Neural-network predictions for real and hypothetical materials (not first-principles results):

We ran ML-DFT-r2SCAN on amorphous La58Si29Al13 oxide (remark: a learned potential made the glass) and found that its formation energy is -3.45 eV/atom.
We ran ML-r2SCAN+D3 on amorphous Ga23Te66S11 (remark: a learned potential made the glass) and found that its formation energy is -0.18 eV/atom.
We ran ML-DFT-r2SCAN on amorphous As45Ta42Y13 oxynitride with 19% N (remark: a learned potential made the glass) and found that its formation energy is -2.27 eV/atom.
When Si27.5Mg8.7O63.8 glass is calculated with ML-DFT-r2SCAN (remark: a learned potential made the glass), the formation energy is -2.91 eV/atom.
We ran ML-DFT-r2SCAN on Ge15Ta12.8Ti3.4O68.8 glass (remark: a learned potential made the glass) and found that its formation energy is -2.55 eV/atom.
When Si3S7 glass is calculated with ML-r2SCAN+D3 (remark: a learned potential made the glass), the formation energy is -0.59 eV/atom.
We ran ML-r2SCAN+D3 on amorphous Cu26Al9S65 (remark: a learned potential made the glass) and found that its formation energy is -0.53 eV/atom.
We ran ML-DFT-r2SCAN on Si19.5Ta13.6O54.9N12 glass (remark: a learned potential made the glass) and found that its formation energy is -2.51 eV/atom.
We ran ML-DFT-r2SCAN on Si31Mg3.4O65.5 glass (remark: a learned potential made the glass) and found that its formation energy is -2.91 eV/atom.
When non-crystalline Si-Sc-O-N (cation ratio Si:Sc = 87:13, N/(N+O) = 0.28) is calculated with ML-DFT-r2SCAN (remark: a learned potential made the glass), the formation energy is -2.40 eV/atom.
When germanium-arsenic-sulfur glass (15 at.% Ge, 21 at.% As and 64 at.% S) is calculated with ML-r2SCAN+D3 (remark: a learned potential made the glass), the formation energy is -0.16 eV/atom.
We ran ML-DFT-r2SCAN on Si25.5Sc7La2.4O65.1 glass (remark: a learned potential made the glass) and found that its formation energy is -3.11 eV/atom.
We ran ML-DFT-r2SCAN on amorphous As89La11 oxide (remark: a learned potential made the glass) and found that its formation energy is -1.98 eV/atom.
We ran ML-r2SCAN+D3 on amorphous Sb27Ge33Se24Te16 (remark: a learned potential made the glass) and found that its formation energy is -0.01 eV/atom.
When amorphous Ga77Ta13Al10 oxynitride with 12% N is calculated with ML-DFT-r2SCAN (remark: a learned potential made the glass), the formation energy is -2.24 eV/atom.
We ran ML-DFT-r2SCAN on amorphous Si82Al10Be8 oxynitride with 9% N (remark: a learned potential made the glass) and found that its formation energy is -2.73 eV/atom.